Estimated by a model fitted to DFT

formula  symmetry  system  functional  remark  result
sphalerite-type cadmium telluride  -  vanadium interstitial defect complexed with a N-on-Te substitution  ML-HSE  -  association energy for Fermi energy at mid-gap (energy released on pairing) 0.76 eV
α-Ge  -  S on Ge's site next to interstitial Li  ML-predicted HSE06  shallow levels aren't counted  +1/-1 charge-state transition energy above the VBM 0.73 eV
Hf0.5Zr0.5O2 in hafnia's polar orthorhombic form, with Hf and Zr in alternate (001) planes  -  C_O-Sr_Zr pair  ML-HSE06  shallow levels aren't counted  thermodynamic charge transition level (+2/0) from the valence band 3.18 eV
bulk hexagonal BN  -  1NN complex of Ti on the B sublattice with substitutional Ge on the B site  ML-predicted HSE06  -  binding energy for Ge_B(0) + Ti_B(0) → Ge_B–Ti_B(0) 1.28 eV
orthorhombic Si2N2O  -  B replacing a Si atom next to Hf on the Si site  ML-estimated HSE06  -  Fermi-level-dependent binding energy at the valence band's top 0.6 eV
wurtzite AlN  P63mc  carbon atom occupying an aluminum site paired with carbon at an aluminum site  ML-HSE06  -  binding energy (positive if they attract) (C_Al(-1) + C_Al(+1) → C_Al–C_Al(0)) 3.32 eV
monoclinic ZrO2  -  vacancy left by a missing Zr atom with one N atom in place of a host O atom as its nearest neighbour  surrogate HSE06  -  charge-neutral pair binding energy 4.47 eV
wurtzite ZnO  -  Cd_Zn substitution paired with Ta on the Zn site  ML-estimated HSE06  -  reaction energy gain for Cd_Zn(0) + Ta_Zn(+3) → Cd_Zn–Ta_Zn(+3) 0.12 eV
InGaZnO4  P2/m  Zr_Ga substitutional defect and an extra O atom between lattice sites on neighbouring sites, an ordered alloy  surrogate HSE06  -  stabilization energy of the pair in Zr_Ga(+1) + O_i(-2) → Zr_Ga–O_i(-1) 1.56 eV
Al2O3  R-3c  +2 state of the interstitial Au atom, corundum  surrogate r2SCAN  -  migration barrier 1.96 eV
hafnon, HfSiO4  -  P_Hf-Sn_Si pair  ML-estimated HSE06  shallow levels aren't counted  +2/+1 thermodynamic level (from VBM) 0.03 eV
zinc-blende InP  -  F replacing a P atom beside B in place of one In atom  ML-predicted HSE06  -  equilibrium binding energy at the valence band's top 0.69 eV
4H-SiC  -  interstitial vanadium diffusion, q=+2  ML-DFT-r2SCAN  -  migration barrier 3.16 eV
monoclinic HfO2  -  Mg occupying one Hf site adjacent to O at an interstitial site  ML-estimated HSE06  -  binding energy at E_F = mid-gap -0.13 eV
cubic silicon  #227  diffusion of silicon-site vanadium via silicon vacancies, diamond-cubic, charge state +1  estimated DFT (r2SCAN)  -  migration barrier 1.67 eV
α-quartz SiO2  -  Hf-on-Si substitution paired with one Na atom in place of a host Si atom at nearest-neighbour distance  surrogate HSE06  -  binding energy of the -3 complex 0.24 eV
hexagonal La2O3  P-3m1  C_O-Zn_La pair  ML-predicted HSE06  -  binding energy (positive if they attract) (between neutral defects) 3.69 eV
wurtzite GaN  -  Cd_Ga substitutional defect paired with Te at a site normally held by N at nearest-neighbour distance  ML-estimated HSE06  -  energy gain upon Cd_Ga(-1) + Te_N(+1) → Cd_Ga–Te_N(0) 0.66 eV
bixbyite Y2O3  -  Cu on interstitial sites carrying total charge 0  ML-estimated HSE06  -  migration barrier 0.8 eV
Cu2O  Pn-3m  1NN complex of an extra C atom between lattice sites with C substituting for O  ML-estimated HSE06  shallow levels aren't counted  thermodynamic charge transition level (+1/0) from the valence band 0.55 eV
diamond (C)  -  Se_C substitution paired with a Li interstitial  ML-estimated HSE06  -  charge-conserving binding energy for Se_C(+2) + Li_i(+1) → Se_C–Li_i(+3) -1.97 eV
MgO  Fm-3m  complex of the Ga_O substitutional defect and Ge at a site normally held by Mg at nearest-neighbour separation  ML-predicted HSE06  shallow levels aren't counted  E_C − ε(+3/+2) 4.52 eV
rhombohedral LaAlO3  -  complex of C at an O site and a Cu atom at an interstitial site  ML-predicted HSE06  -  pair binding energy for a Fermi level at the valence band's top -2.06 eV
beta-Si3N4  -  Ga on Si's site next to In on Si's site  estimated HSE06  shallow levels aren't counted  0/-1 level, VBM-referenced 0.62 eV